Estimated by a model fitted to DFT

diamond-cubic Ge (space group Fd-3m), S on Ge's site next to Ti on Ge's site
functional: ML-predicted hybrid DFT (HSE06)
binding energy (positive if they attract) (S_Ge(0) + Ti_Ge(0) → S_Ge–Ti_Ge(0)): 0.8 eV

zinc-blende ZnSe (space group F-43m), In on Zn's site next to a vacancy of Se
functional: ML-predicted hybrid DFT (HSE06)
binding energy (positive if they attract) (between neutral defects): 0.8 eV

carbon (space group Fd-3m), complex formed by a nitrogen substitutional and an interstitial lithium atom
functional: ML-hybrid DFT (HSE06)
binding energy (positive if they attract) (Fermi level at mid-gap): 0.92 eV

beta-gallia (space group C2/m), complex formed by a germanium substitutional on gallium and an interstitial fluorine atom
functional: surrogate hybrid DFT (HSE06)
binding energy (positive if they attract) (Ge_Ga(+1) + F_i(0) → Ge_Ga–F_i(+1)): -0.07 eV

CuAu-I ordered InGaAs2, complex formed by a scandium substitutional on gallium and an interstitial manganese atom, alloy in an ordered configuration
functional: surrogate hybrid DFT (HSE06)
binding energy (positive if they attract) (Sc_Ga(0) + Mn_i(+1) → Sc_Ga–Mn_i(+1)): 0.22 eV

alpha-Al2O3 (space group R-3c), F on O's site next to interstitial Cu
functional: ML-hybrid DFT (HSE06)
binding energy (positive if they attract) (F_O(+1) + Cu_i(+1) → F_O–Cu_i(+2)): -0.23 eV

aluminium nitride, complex formed by a carbon substitutional on nitrogen and an interstitial vanadium atom
functional: ML-estimated hybrid DFT (HSE06)
binding energy (positive if they attract) (C_N(0) + vanadium_i(+3) → C_N–vanadium_i(+3)): 1.26 eV

β-trisilicon tetranitride, complex formed by a phosphorus substitutional on nitrogen and a phosphorus substitutional on silicon
functional: ML-hybrid DFT (HSE06)
binding energy (positive if they attract) (P_N(0) + P_Si(-3) → P_N–P_Si(-3)): 1.76 eV

zircon-type hafnium(IV) silicate, complex formed by a silver substitutional on silicon and a zinc substitutional on hafnium
functional: ML-hybrid DFT (HSE06)
binding energy (positive if they attract) (Fermi level at the conduction band's bottom): -1.53 eV

zinc monoxide, complex formed by the zinc vacancy and an interstitial nitrogen atom
functional: estimated hybrid DFT (HSE06)
binding energy (positive if they attract) (between neutral defects): 3.81 eV

baddeleyite (zirconium oxide), complex formed by a carbon substitutional on zirconium and an yttrium substitutional on zirconium
functional: surrogate hybrid DFT (HSE06)
binding energy (positive if they attract) (C_Zr(+1) + Y_Zr(-1) → C_Zr–Y_Zr(0)): 0.8 eV

hafnium zirconate (space group Pc), complex formed by a rhenium substitutional on hafnium and a tungsten substitutional on zirconium, alloy in an ordered configuration
functional: estimated hybrid DFT (HSE06)
binding energy (positive if they attract) (Re_Hf(-3) + W_Zr(-1) → Re_Hf–W_Zr(-4)): 0.34 eV